Approximate values from a learned model for possibly hypothetical materials (not first-principles results):

When PtGaGe2 (P-3m1) is calculated with an ML model of the bands' velocities (r2SCAN, with PBEsol's spin-orbit correction), the plasma energy ħω_p (r2SCAN) is 5.75 eV. When the O vacancy in yttrium orthovanadate (Cmcm) is calculated with ML-r2SCAN with HSE06 band edges (remark: further charges may be stable), the trap level Et − Ev (0/−1) is 4.35 eV. When Mg vacancy migration in MgAl2GeP4 (Pmn2_1) (ion charge: 3, path: the easiest) is calculated with ML-r2SCAN on a learned potential's paths, the migration energy barrier is 1.06 eV. We ran ML-r2SCAN meta-GGA on the (1 0 -1) face of Ca4Ti5GeO16 (Cm) and found that its surface energy σ is 1.10 J/m^2. We ran ML-r2SCAN+rVV10 on melt-quenched amorphous Ge-Te-Sb (38 at.% Te and 24 at.% Sb, balance Ge) (remark: a learned potential made the glass) and found that its formation energy per atom (E_form) is 0.09 eV atom⁻¹. When melt-quenched amorphous hafnium zirconium yttrium titanium oxide (Hf0.58Zr0.29Y0.1Ti0.03O1.95) is calculated with ML-r2SCAN with HSE06's shift (remark: a learned potential made the glass; this method failed a lab check), the predicted optical band gap (Tauc) is 4.87 eV. When Rh2SeSCl2 (Cm) is calculated with ML-r2SCAN+rVV10, the formation energy from the elements is -0.72 eV atom⁻¹. We ran ML-GGA-PBEsol on the (101) surface of Mg3P (Pnma) and found that its surface energy σ is 0.70 J/m^2. We ran ML-r2SCAN meta-GGA on the (010) surface of Al17As18H3 (Cm) and found that its surface energy σ is 0.73 J/m^2. When Ga2MoO6 (P6_3/mcm) is calculated with ML-r2SCAN meta-GGA, the mean linear CTE at 300 K is 8.6 ppm/°C. We ran ML-r2SCAN with HSE06's shift on melt-quenched amorphous yttrium hafnium tellurium oxide (Y0.36Hf0.35Te0.29O1.82) (remark: a learned potential made the glass; this method failed a lab check) and found that its predicted optical band gap (Tauc) is 4.06 eV. When Sn3Si2O(PO4)6 (P-31c) is calculated with ML-r2SCAN meta-GGA, the modulus of rigidity is 46.0 GPa. We ran ML-r2SCAN meta-GGA on the (01-15) face of Ti2B (R-3m) and found that its workfunction is 4.01 eV. We ran ML-r2SCAN+rVV10 with HSE06 band edges on the P6_3/mmc Ti (0001)/R-3m Bi2Se3 (0001) contact (remark: this method failed a lab check) and found that its n-type barrier height is -0.57 eV. We ran ML-r2SCAN+rVV10 on AcHAt2 (R3m) and found that its hole effective mass is 1.44 m_0. When melt-quenched amorphous ITZO (In:Sn:Zn = 53:30:17) is calculated with ML-r2SCAN+rVV10 (remark: a learned potential made the glass), the density (d) is 6.65 g/cc. When Fm-3m VH2(111) on P42/mnm SnO2(100) is calculated with ML-r2SCAN+rVV10 (remark: this method failed a lab check), the work of separation W_sep is 1.76 J/m^2. We ran ML-r2SCAN+rVV10 on amorphous N71Sr29 oxynitride with 37% N (remark: a learned potential made the glass) and found that its formation energy per atom (E_form) is -1.46 eV atom⁻¹. We ran ML-r2SCAN+rVV10 with HSE06 band edges on the Fm-3m Co2FeAl (100)/F-43m YNiSb (110) contact (remark: this method failed a lab check) and found that its n-type barrier height is 0.19 eV. When InP/Hg0.4375Zn0.125Mg0.4375Se on a (001) In0.6875Al0.3125As substrate is calculated with ML-HSE06+SOC (remark: this method failed a lab check), the VBM of InP relative to Hg0.4375Zn0.125Mg0.4375Se is 0.40 eV. We ran ML-r2SCAN meta-GGA on a neutral Al vacancy in La2Co2Al (Cmmm) (Al-rich) and found that its energy of formation is 1.49 eV. We ran ML-r2SCAN with HSE06 band edges on CuSe2 on CdS(0001) (remark: this method failed a lab check) and found that its n-type barrier height is 0.58 eV. We ran ML-HSE06 hybrid DFT on the (112) surface of SrCa3Hg2Se6 (P-4m2) (from the bulk band edges) and found that its IP is 5.34 eV. We ran ML-r2SCAN meta-GGA on a dilute Ti solute in hafnium (P6_3/mmc) and found that its heat of solution ΔH_sol from the pure element is 0.21 eV. When BaMnO2Br (Cmcm) (at a temperature of 300 K) is calculated with ML-r2SCAN+U, the lattice thermal conductivity κ_pure of isotopically pure material is 5.0 W m-1 K-1. When Cu (001) in contact with LaScO3 (100) is calculated with ML-r2SCAN+rVV10 with HSE06 band edges, the n-type barrier height is 2.28 eV. We ran ML-r2SCAN meta-GGA on Al5ZnH3Se10 (Pca2_1) and found that its hole effective mass is 2.47 m_0. We ran ML-r2SCAN meta-GGA on the (1 1 0) face of K2Li14Pb3O14 (Immm) and found that its IP is 4.47 eV. We ran ML-r2SCAN meta-GGA on the (1 0 1) face of Ba8Ca8ThTi15O48 (Imm2) and found that its surface energy σ is 1.17 J/m^2. We ran ML-RPBE on the (2 -1 2) face of Zn3Ga3Al2 (P-1) and found that its ΔE_H (RPBE) is 0.34 eV. When H-terminated diamond (110) contacted by Ta2Ni is calculated with ML-r2SCAN with HSE06 band edges (remark: this method failed a lab check), the n-type barrier height is 4.75 eV. When Ni on the Cu site in Cu3VS4 (P-43m) is calculated with ML-HSE06 hybrid DFT (remark: further charges may be stable), the trap level Et − Ev (0/−1) is 1.58 eV.